# Values estimated by a neural network for materials that may not exist (not calculations)

Crystal & Symmetry & Case & Theory & Remark & Result \\
\hline
Ca(111)/MgO(001) & - & - & ML-r2SCAN+rVV10 with HSE06 band edges & - & n-type SBH 2.08 eV \\
a-Si$_{0.59}$Ta$_{0.41}$O$_{2.044}$N$_{0.108}$ & - & - & ML-hybrid DFT (HSE06) & a learned potential made the glass & estimated electronic gap counting tail states 4.38 eV \\
NaLiNb$_{2}$Te$_{4}$ & P$\bar{3}$m1 & - & ML-DFT (r2SCAN) & without LO-TO splitting & highest Γ-point phonon frequency 308 cm^-1 \\
t-ZrO$_{2}$(100)/SrBr$_{2}$(001) interface & - & - & ML-r2SCAN+rVV10 with HSE06 band edges & - & valence band lineup (ZrO$_{2}$ measured from SrBr$_{2}$) -0.64 eV \\
C23H38N2O & C2 & B on C's site & ML-r2SCAN with HSE06 band edges & further charges may be stable & (+1/0) charge transition level above the VBM 0.89 eV \\
Ca$_{6}$AgZn & I4/mmm & (001)-oriented surface & ML-DFT (r2SCAN) & - & E$_{vac}$ − E$_{F}$ 2.91 eV \\
Hf5Zn2C3 & R-3m & - & ML-DFT (r2SCAN) & - & ρ(300 K) 42.0 micro-ohm cm \\
MnTiN$_{2}$ & Cmcm & (113)-oriented surface & ML-r2SCAN+rVV10 & - & γ$_{surf}$ 1.76 J m-2 \\
Ca$_{2}$SnO$_{2}$Se$_{2}$ & C2/m & - & ML-DFT (r2SCAN) & - & hole mass 0.79 mₑ \\
BeMg$_{3}$Te$_{4}$ & I$\bar{4}$2m & - & ML-hybrid DFT (HSE06) & - & estimated bandgap 3.22 eV \\
Ba$_{6}$Hf$_{5}$ZrO$_{18}$ & Cmmm & - & ML-DFT (r2SCAN) & without LO-TO splitting & highest Γ-point phonon frequency 809 cm^-1 \\
GdCe$_{7}$FeSn$_{7}$Te$_{20}$ & Cm & (021)-oriented surface & ML-r2SCAN+rVV10 & - & γ$_{surf}$ 0.51 J m-2 \\
interface between crystalline Ta$_{3}$Ni and a-HfO$_{2}$ & - & - & ML-DFT (r2SCAN) & a learned potential made the glass & work of adhesion W$_{ad}$ for rigid separation 3.48 J m-2 \\
monolayer WS2 on Zr(0001) & - & - & ML-r2SCAN+rVV10 & - & work of adhesion W$_{adh}$ for rigid separation 2.49 J m-2 \\
CaBe2Ge2-type PrNi$_{2}$As$_{2}$ & - & (100)-oriented surface & ML-DFT (r2SCAN) & - & E$_{vac}$ − E$_{F}$ 4.02 eV \\
NaCaAlTeO6 & P21 & - & ML-DFT (r2SCAN) & - & modulus of elasticity in shear 103 GPa \\
a-LaBO$_{3}$ gate dielectric on single-layer WSe$_{2}$ & - & - & ML-r2SCAN with hybrid band edges & a learned potential made the glass; this method failed a lab check & conduction band lineup (LaBO$_{3}$ measured from WSe$_{2}$) 2.89 eV \\
single-layer Sb$_{2}$Te$_{3}$ in contact with Cr(110) & - & - & ML-r2SCAN+rVV10 with HSE06 band edges & this method failed a lab check & n-type SBH -0.23 eV \\
SnNb2O6 & Cm & - & ML-r2SCAN+U and HSE06 & - & ε$_{s}$ 54.9 \\
Na$_{2}$BaTe$_{2}$ & P$\bar{3}$m1 & bromine substituting for tellurium (Br$_{\mathrm{Te}}$), at the chemical potential limit most favorable to the defect & ML-r2SCAN+rVV10 with HSE06 band edges & further charges may be stable & formation energy for E$_{F}$ in the middle of the band gap -0.43 eV \\
LuCu$_{3}$O$_{4}$ & R32 & - & ML-r2SCAN+U & - & modulus of elasticity in shear 35.7 GPa \\
ZrTiZn2Te2O12 & P312 & (2-1-12) surface & an ML model of the study of adsorption in HSE06 (starting from r2SCAN's structures) & - & E$_{ads}$ of OH (HSE06) 1.38 eV \\
GaSb/Zn$_{x}$Mg$_{1-x}$Te (x = 0.5) heterojunction, strained to InAs (001) & - & - & ML-HSE06 with spin–orbit coupling & this method failed a lab check & conduction band lineup (Zn$_{0.5}$Mg$_{0.5}$Te measured from GaSb) 0.66 eV \\
Nb$_{3}$Cr$_{3}$Co$_{2}$B & P$\bar{6}$2m & (0001)-oriented surface & ML-DFT (r2SCAN) & - & γ$_{surf}$ 2.83 J m-2 \\